All results below come from a machine-learned surrogate that estimates what the named method would give; none is a calculation or measurement. Some random noise has been added.

Our ML-r²SCAN estimate of the segregation energy per atom (most stable interface position minus a position inside the semiconductor) for a single Mg atom replacing Si at the interface between Ag (fcc) and SiGe(100) (remark: an idealized interface) is about -1.40 eV.
The ML-r²SCAN functional places the segregation energy (dopant energy at the best interface site minus that inside the semiconductor) for In at a site normally held by Si at the junction of a-Ga0.9Al0.1O1.5 and Si(100) (remark: an idealized interface; a learned potential made the glass) at -0.1 eV.
In this work, the minimum segregation energy (interface minus semiconductor interior, at the most favourable site) for an interstitial Au atom at the Si(100) face beneath a layer of AuCu (remark: an idealized interface) at the ML-r²SCAN level is -1.2 eV.
The ML-r²SCAN prediction for the segregation energy (dopant energy at the best interface site minus that inside the semiconductor) of a single Hf interstitial at the interface that Si(100) forms with a-La2O3 (remark: an idealized interface; a learned potential made the glass) is -1.33 eV.
Our ML-r²SCAN estimate of the interface segregation energy (referenced to the dopant inside the semiconductor, negative if the best interface site attracts it) for P on the Si sublattice at the interface that Si(100) forms with TaS2 (remark: an idealized interface) is -0.7 eV.
For the Sb-on-Si substitution at an interface site in the a-Y0.6B0.4O1.5/Si(100) stack (remark: an idealized interface; a learned potential made the glass), ML-r²SCAN gives the segregation energy (best interface site versus semiconductor bulk, negative values favour pile-up) as about -0.15 eV.
